Surrogate-model predictions for possibly hypothetical materials (not calculations).

We ran ML-r²SCAN on Ce6Al2SiAu6 (P31m) and found that its free-carrier plasma frequency is 1.60 eV. When CsGaS2 (C2/c) is calculated with ML-r²SCAN, the bulk modulus is 17.5 GPa. We ran ML-r2SCAN+rVV10 on melt-quenched amorphous MgO-Al2O3-Nb2O5 (molar ratio 64.9:28.4:6.8) (remark: a learned potential made the glass) and found that its Young modulus is 129 GPa. We ran ML-HSE on a Sr-on-Rb substitution (Sr_Rb) in RbHfF5 (Cmce) (remark: further charges may be stable) and found that its (+/0) donor level above the valence band is 7.98 eV. When amorphous Zn67W20Sn13 oxide is calculated with ML-r2SCAN+rVV10 (remark: a learned potential made the glass), the Young modulus is 81 GPa. When YGaO3 (P6122) is calculated with ML-r²SCAN, the effective mass (holes) is 3.4 m_0. We ran ML-HSE on a Mg-on-Pr substitution (Mg_Pr) in CsKPr2Te2S2 (Fd-3m) (remark: further charges may be stable; 4f levels left out) and found that its (0/-) acceptor level above the valence band is 0.45 eV. We ran ML-HSE on the (011) face of barium tellurite (BaTeO3) (P21/m) (from the bulk band edges) and found that its ionization potential is 5.89 eV. When crystalline MoOs on amorphous ZrO2 with 7 O/nm² between them is calculated with ML-r²SCAN (remark: a learned potential made the glass), the work of adhesion Wad for rigid separation is 2.63 J/m^2. We ran ML-r2SCAN+rVV10 with HSE06 band edges on P4/nmm BiOI(001) on P4/nmm SnO(001) and found that its VBM of BiOI relative to SnO is -2.44 eV. When monolayer MoSe2 on Fe(110) is calculated with ML-r2SCAN+rVV10 with HSE06 band edges (remark: this method failed a lab check), the n-type barrier height is 0.79 eV. When bilayer PbBi2Te2S2 is calculated with ML-r2SCAN+rVV10 (remark: this method failed a lab check), the separation energy per unit area is 0.291 J/m^2. We ran ML-r²SCAN on amorphous Al37Pt33Hf30 oxide (remark: a learned potential made the glass) and found that its static dielectric constant ε0 is 13.5. When Ni2In3/GaN(0001) is calculated with ML-r²SCAN, the γ_int is 1.65 J/m^2. When Gd3VSi6O18 (P1) is calculated with ML-HSE, the predicted band gap is 3.54 eV. We ran ML-HSE on potassium ditungstate (K2W2O7) (Imma) and found that its predicted band gap is 3.65 eV. We ran ML-r2SCAN+rVV10 on amorphous La74Nb26 oxide (remark: a learned potential made the glass) and found that its ρ is 5.92 g/cm³. We ran ML-r²SCAN on TiNi2Te2 (I4/mmm) and found that its electrical resistivity at 300 K is 55 uOhm cm. When melt-quenched amorphous B43Ge29Se20Sn8 is calculated with ML-r2SCAN with HSE06's shift (remark: a learned potential made the glass; this method failed a lab check), the predicted band gap energy by the Tauc method is 1.20 eV. We ran ML-r²SCAN on NbRhIn (P63/mmc) and found that its free-carrier plasma frequency is 4.74 eV. When melt-quenched amorphous SiO2-B2O3-Al2O3-Ga2O3 (molar ratio 62.1:15.2:12.4:10.3) is calculated with ML-r²SCAN (remark: a learned potential made the glass), the static dielectric constant ε0 is 4.94. When zirconium nitride bromide (ZrNBr) (P21) is calculated with ML-r2SCAN+rVV10, the bulk modulus is 47.2 GPa. When the interface of β-(AlxGa1−x)2O3 (x = 0.625) with β-(AlxGa1−x)2O3 (x = 0.75), coherently strained to (001)-oriented β-Al0.25Ga1.75O3 is calculated with an ML model of a dielectric-dependent hybrid with spin–orbit coupling (remark: this method failed a lab check), the CBM of β-Al1.5Ga0.5O3 relative to β-Al1.25Ga0.75O3 is 0.17 eV. When the WS2 monolayer–a-Hf0.6Si0.4O2 interface is calculated with ML-r2SCAN with hybrid band edges (remark: a learned potential made the glass; this method failed a lab check), the CBM of Hf0.6Si0.4O2 relative to WS2 is 2.03 eV.